Rough figures, taken from calculations and perturbed at random.

We consider a V<sub>3</sub>B<sub>2</sub>/β-Ga<sub>2</sub>O<sub>3</sub>(010) Schottky junction (remark: this method failed its lab check), for which the approximate r²SCAN with HSE06 band edges electron Schottky barrier is -0.05 eV.
When Bi(0001) in contact with MgF<sub>2</sub>(101) is treated with approximate r²SCAN+rVV10 with HSE06 band edges, the electron Schottky barrier is about 2.62 eV.
The table lists the approximate r²SCAN+rVV10 with HSE06 band edges electron Schottky barrier for ThNi<sub>2</sub>(0001) deposited on V<sub>2</sub>O<sub>5</sub>(001) (remark: this method failed a lab check: a barrier's change between two metals on one substrate) as about 0.45 eV.
The approximate r²SCAN with HSE06 band edges result for the electron Schottky barrier of a Rh<sub>3</sub>Se<sub>8</sub>/GaN(0001) Schottky junction (remark: this method failed its lab check) is 0.44 eV.
In approximate r²SCAN+rVV10 with HSE06 band edges, the electron Schottky barrier associated with TaRu(101) deposited on TeO<sub>2</sub>(101) (remark: this method failed a lab check: a barrier's change between two metals on one substrate) is 0.89 eV.
In approximate r²SCAN+rVV10 with HSE06 band edges, the electron Schottky barrier associated with TiAl<sub>3</sub>(001) deposited on Bi<sub>2</sub>Te<sub>3</sub>(0001) (remark: this method failed a lab check: a barrier's change between two metals on one substrate) is -0.46 eV.
